# Predictions of a model fitted to DFT

According to ML-r2SCAN+rVV10, Rb2HgPo (space group Fm-3m) has an electron band mass of 0.34 m_0.
At the ML-HSE06 hybrid DFT level, the bismuth thorium manganese oxide BiThMnO6 (space group P42nm) shows a predicted E_g of 1.23 eV.
At the ML-DFT (PBEsol) level, the (115) surface of MgFeCo2C (space group P4/mmm) shows a γ_surf of 2.46 J m-2.
According to ML-r2SCAN meta-GGA, HfMg3Zr2Zn6Hg6 (space group P21/c) has a free-carrier plasma frequency of 3.57 eV.
At the ML-r2SCAN meta-GGA level, the Ta2B/CdTe(110) contact shows an interface energy E_int of 1.59 J m-2.
At the ML-r2SCAN meta-GGA level, a (20-23) slab of titanium tantalum hafnium nitride Ti2TaHf2N (space group P63/mmc) shows a γ_surf of 2.20 J m-2.
According to ML-r2SCAN meta-GGA, a neutral vacancy on the B sublattice in chromium aluminum boride Cr4AlB5 (space group Cmcm) (boron-rich environment) has a ΔE_f of 1.42 eV.
According to ML-r2SCAN with HSE06's shift, amorphous Si72Co18La10 oxynitride with 35% N (remark: a learned potential made the glass; this method failed a lab check) has a predicted E_Tauc of 4.27 eV.
At the ML-HSE06 hybrid DFT level, Ba2LaKHf4O12 (space group Pm) shows a predicted E_g of 5.45 eV.
According to ML-r2SCAN+rVV10, the calcium yttrium copper sulfide CaYCuS3 (space group P321) has an electron band mass of 0.67 m_0.
At the ML-r2SCAN, quasi-harmonic to first order level, Na8Ho7TmSn8O32 (space group Pnma) shows a direction-averaged linear expansion coefficient α_L(300 K) computed with the r2SCAN functional of 9.6 ppm/K.
At the ML-r2SCAN+rVV10 with HSE06 band edges level, the hexagonal AlN(10-10)/cubic PbPo(110) heterointerface shows a valence band offset (AlN relative to PbPo) of -2.19 eV.
According to ML-r2SCAN meta-GGA, the strontium nickel germanide SrNiGe2 (space group Cmcm) has a free-carrier plasma frequency of 4.52 eV.
At the ML-r2SCAN with HSE06 band edges level, the Nb3Sb/CdSe(000-1) contact (remark: this method failed a lab check) shows an electron injection barrier of 0.20 eV.
At the ML-DFT (PBEsol) level, the cobalt gallium germanide Co6GaGe (space group P-6m2) shows a resistivity ρ at 300 K of 27.7 μΩ cm.
According to ML-r2SCAN+U and HSE06, Sr4Mn3HfO12 (space group C2/c) has a static ε_r of 32.2.